# Predictions of a model fitted to DFT for known or invented materials (not simulated directly)

formula & symmetry & system & functional & remark & result \\
\hline
Li4O(OH)2 & I4/mmm & temperature: 300 & ML-r2SCAN & - & mean lattice thermal conductivity with one isotope of each element at 300 K by the Boltzmann equation in r2SCAN 7 W/(m K) \\
Sc on CdS(0001) & - & - & ML-r2SCAN & - & interface energy -3.6 J/m² \\
orthorhombic Ga3La6O & Cmc2_1, No. 36 & (001) slab & ML-r2SCAN & - & adsorption energy of H by r2SCAN -1.0 eV \\
orthorhombic Br5Ce2F2 & Cmmm, No. 65 & - & ML-r2SCAN & - & energy of formation -2.6 eV/atom \\
orthorhombic AlN3Y2 & Imm2, No. 44 & V_{Al} defect & ML-r²SCAN with HSE06 band edges & further charges may be stable & transition level above valence band (0/-1) 0.9 eV \\
monoclinic BiO9Ta3 & C2/m, No. 12 & Nb_{Bi} defect & ML-HSE06 & further charges may be stable & transition level above valence band (+1/0) 3.3 eV \\
BaHf0.25Zr0.75O3/Pb0.5Sr0.5ZrO3 heterojunction (substrate: Sr0.5Pb0.5HfO3(001)) & - & - & an ML model of a dielectric-dependent hybrid + spin-orbit coupling & this method failed a lab check & hole barrier from the first layer into the second -1.2 eV \\
O-terminated diamond(001) contacted by VSb2 & - & - & ML-r2SCAN & - & interface energy -2.2 J/m² \\
NaTi2Nb10Ge4Au5 & I-42m & - & ML-r²SCAN+rVV10 & - & shear modulus 53 GPa \\
orthorhombic Cd3O4Zn & Pmn2_1, No. 31 & H_{O} defect, in the growth that favours it most & ML-r²SCAN with HSE06 band edges & further charges may be stable & formation energy with Fermi level in mid gap -0.4 eV \\
tetragonal Ca26Co6O43RhSi2 & P-42_1m, No. 113 & - & ML-r²SCAN+U, with HSE06's ε∞ & - & static permittivity 17 \\
tetragonal Au2S3Ti4 & P-4m2, No. 115 & - & ML-r2SCAN & - & predicted band gap 0.0 eV \\